According to ML-r2SCAN+rVV10, tetragonal Ag1 Ga1 Se4 Sn1 (space group I-4) has a formation energy from the elements of -0.47 eV per atom.

At the ML-PBEsol level, cubic Mg1 N4 Ti3 (space group Pm-3m) shows a formation energy from the elements of -1.70 eV per atom.